Surrogate-model predictions

formula, method, remark, work of separation W_sep [J m⁻²]
film of TiN (100) (Fm-3m) on PtGe2 (010) (Pnnm), ML-r²SCAN+rVV10, -, 1.4
PdSi (011) (MnP structure)/TiN (001) interface, ML-r²SCAN+rVV10, "this method has passed no lab check, and failed one on pairs that react", 1.6
film of MoGe2 (001) (Pnma) on NiSi (011) (Pnma), ML-r²SCAN+rVV10, -, 3
K-terminated KMgF3 (001) (cubic perovskite structure)/Sb (0001) interface, ML-r²SCAN+rVV10, this method failed a lab check: a work of adhesion's change between two substrates, 0.2
film of NiB (111) (Cmcm) on Ca2Si (001) (Pnma), ML-r²SCAN+rVV10, this method failed a lab check: work of separation, 2
film of Li2S (111) (Fm-3m) on InN (0001)B (P6_3mc), ML-r²SCAN+rVV10, -, 1.4
film of Ba2HfS4 (001) (I4/mmm) on Ca2Si (001) (Pnma), ML-r²SCAN+rVV10, -, 0.8
film of HoN (100) (Fm-3m) on ZnTe (110) (F-43m), ML-r²SCAN+rVV10, -, 0.5
Fm-3m HgPo(100) on Fm-3m PbTe(100), ML-r²SCAN+rVV10, this method failed a lab check: work of separation, 0.8
film of Ge (110) (Fd-3m) on CaMg2Bi2 (0001) (P-3m1), ML-r²SCAN+rVV10, -, 0.9
film of MnS (100) (Fm-3m) on ZnSiN2 (010) (Pna2_1), ML-r²SCAN+rVV10, -, 1.8
I4/mcm Fe2B(001) on Pbca HfO2(010), ML-r²SCAN+rVV10, this method failed a lab check: work of separation, 2.5
Cmcm YSi(010) on Fm-3m TaN(100), ML-r²SCAN+rVV10, -, 1.7
film of LiO (11-20) (P6_3/mmc) on Sr2ZnN2 (001) (I4/mmm), ML-r²SCAN+rVV10, -, 1.5
film of Cu (100) (Fm-3m) on GeS (001) (Pnma), ML-r²SCAN+rVV10, this method failed a lab check: work of separation, 1.4
film of C (100) (Fd-3m) on SiS2 (010) (Ibam), ML-r²SCAN+rVV10, -, 1.5
P6/mmm TiB2(0001) on P63mc BeO(10-10), ML-r²SCAN+rVV10, this method failed a lab check: work of separation, 2
film of MgPd (110) (Pm-3m) on TaNi2 (001) (I4/mmm), ML-r²SCAN+rVV10, -, 3.3
P42/mnm TaO2(100) on P41212 SiO2(101), ML-r²SCAN+rVV10, this method failed a lab check: work of separation, 2.8
Pm-3m YPt3(100) on Cmcm NbB(111), ML-r²SCAN+rVV10, -, 4.8
P4/nmm CuMnAs(001) on Pm-3n Nb3Au(100), ML-r²SCAN+rVV10, -, 3.7
V-terminated SrVO3 (001) (cubic perovskite structure)/Ni (001) interface, ML-r²SCAN+rVV10, "this method has passed no lab check, and failed one on pairs that react", 2.2
N-terminated TaN (11−21) (ε-TaN structure)/Ba (110) interface, ML-r²SCAN+rVV10, "this method has passed no lab check, and failed one on pairs that react", 2.3
film of Mo3Ga (110) (Pm-3n) on MgMoN2 (0001) (P6_3/mmc), ML-r²SCAN+rVV10, this method failed a lab check: work of separation, 3.1